compound  space group  system  theory  result
film of cubic Rb2Te (110) on cubic Li2Te (110)  -  -  ML-r²SCAN+rVV10 with HSE06 band edges  conduction band offset (film relative to the substrate) -0.49 eV
Mg2Si3O8  C2/m  -  ML-DFT-r2SCAN  elastic stiffness constant C33 397 GPa
MgAl4O7  C2/c  -  ML-DFT-r2SCAN  lattice vibrational free energy at 100 K 89.1 meV per atom
Ti2PdN  R3m  -  ML-DFT-r2SCAN  elastic stiffness constant C44 55.0 GPa
KBe2FeF8  Cm  -  ML-r²SCAN + SOC  conduction band spin-splitting energy 0.2 meV
C14H24Cl12MnAs8Nb6  Fm-3m  -  ML-r²SCAN+rVV10  width of the widest forbidden frequency range between phonon bands 1587 cm-1
KThReN4  P21/m  -  ML-r²SCAN shifted to the HSE06 gap  direct optical absorption coefficient α at λ = 589 nm 0.0 per μm
Au10Si3B3  Fmm2  -  ML-DFT-r2SCAN  ε2 at 1 eV excluding the intraband (Drude) term 45.5
Ta3Ni2Pt3  Immm  -  ML-DFT-r2SCAN  ε2 at 0.75 eV excluding the intraband (Drude) term 51
Cs2ScAlBi2O8  P1  -  ML-r²SCAN shifted to the HSE06 gap  refractive index at a wavelength of 589 nm 2.08
C8H10Cu2I3ClO2  P-1  -  ML-r²SCAN+rVV10  volume per atom 13.6 Å3/atom
Au3TaTe4  Pmn21  -  ML-DFT-r2SCAN  predicted direct gap Eg^dir 1.08 eV
SnOS  P213  -  ML-r²SCAN shifted to the HSE06 gap  direct optical absorption coefficient α at λ = 589 nm 0.1 per μm
BaSO3  Pnma  -  ML-r²SCAN shifted to the HSE06 gap  refractive index at a wavelength of 589 nm 1.78
Ba2SeF2  I4/mmm  -  ML-r²SCAN+rVV10 shifted to the HSE06 gap  direct absorption edge (α = 1 μm⁻¹) 3.88 eV
ZnSnO3  R-3  substitutional Rh impurity at the Sn site (Rh_{Sn})  ML-r²SCAN, against HSE06's band edges  deepest defect level measured from the nearest band edge 1.49 eV